crystal & space group & theory & remark & result \\
\hline
β-Ga$_{0.5}$Al$_{1.5}$O$_{3}$/β-In$_{0.25}$Al$_{0.75}$GaO$_{3}$, (001) orientation, at the in-plane lattice constant of β-Al$_{1.5}$In$_{0.25}$Ga$_{0.25}$O$_{3}$ & - & an ML model of a dielectric-dependent hybrid + SOC & this method failed a lab check & valence band offset of β-Al$_{1.5}$Ga$_{0.5}$O$_{3}$ with respect to β-Al$_{0.75}$In$_{0.25}$GaO$_{3}$ -0.3 eV \\
KCl(001)/Pb(111) interface & - & ML-r2SCAN+rVV10 with HSE06 band edges & - & Φ$_{Bn}$ 2.9 eV \\
MgSiN$_{2}$(100)/In(101) interface & - & ML-r2SCAN+rVV10 with HSE06 band edges & - & Φ$_{Bn}$ 3.1 eV \\
NaLiY$_{2}$Mg$_{2}$Pd$_{12}$ & No. 136 & ML-DFT (r2SCAN) & - & compression modulus 115 GPa \\